## magnesium indium vanadium sulfide Mg2In3VS8 in R-3m, No. 166, temperature: 300
ML-DFT-r2SCAN results
Tr(κ_L)/3 of the isotopically pure material at 300 K (BTE, r2SCAN functional): 5.7 W/mK

## bismuth zinc iron oxide BiZnFe11O19 in P6_3mc, No. 186, at 300 K
ML-r2SCAN+U results
phonon thermal conductivity of the isotopically pure crystal: 4.5 W/mK

## niobium iridium gallium antimonide Nb2Ir2GaSb in I-42d, No. 122, at 300 K
ML-DFT-r2SCAN results
phonon thermal conductivity of the isotopically pure crystal: 19.0 W/mK

## calcium actinium selenide CaAc2Se4 in Pnma, No. 62, at 300 K
ML-r2SCAN+rVV10 results
phonon thermal conductivity of the isotopically pure crystal: 1.23 W/mK

## rhodium yttrium oxide RhYO3 in C2/c, No. 15
ML-DFT-r2SCAN results
Tr(κ_L)/3 of the isotopically pure material at 300 K (BTE, r2SCAN functional): 7.7 W/mK

## Ca2Fe2O15PSi2Zr in C2/m, No. 12, at 300 K
ML-r2SCAN+U results
phonon thermal conductivity of the isotopically pure crystal: 2.29 W/mK

## ordered AlAs0.5P0.5 in P-4m2, No. 115, at 300 K
ML-r2SCAN+rVV10 results
phonon thermal conductivity of the isotopically pure crystal: 68 W/mK

## AgBiCuS4Sb in P222_1, No. 17
ML-DFT-r2SCAN results
Tr(κ_L)/3 of the isotopically pure material at 300 K (BTE, r2SCAN functional): 0.73 W/mK

## platinum scandium chloride PtSc6Cl10 in P-1, No. 2, at 300 K
ML-DFT-r2SCAN results
phonon thermal conductivity of the isotopically pure crystal: 1.71 W/mK

## lanthanum bismuth oxide LaBi3O6 in C2/m, No. 12, temperature: 300
ML-DFT-r2SCAN results
Tr(κ_L)/3 of the isotopically pure material at 300 K (BTE, r2SCAN functional): 1.84 W/mK

## I2O5 in Cm, at 300 K
ML-DFT-r2SCAN results
phonon thermal conductivity of the isotopically pure crystal: 1.48 W/mK

## FO4Sm3 in C2/c, No. 15, temperature: 300
ML-DFT-r2SCAN results
Tr(κ_L)/3 of the isotopically pure material at 300 K (BTE, r2SCAN functional): 3.6 W/mK

## ClLuO4Se in P2_1/c, No. 14, at 300 K
ML-DFT-r2SCAN results
phonon thermal conductivity of the isotopically pure crystal: 1.60 W/mK

## lanthanum oxide iodide in P4/nmm, No. 129, at 300 K
ML-r2SCAN+rVV10 results
phonon thermal conductivity of the isotopically pure crystal: 5.4 W/mK

## Cd4Mg2S5Te5Zn4 in I4/mcm, No. 140, temperature: 300
ML-DFT-r2SCAN results
Tr(κ_L)/3 of the isotopically pure material at 300 K (BTE, r2SCAN functional): 2.98 W/mK

## barium ytterbium vanadium oxide Ba2YbVO6 in P2_1/c, No. 14, at 300 K
ML-DFT-r2SCAN results
phonon thermal conductivity of the isotopically pure crystal: 1.90 W/mK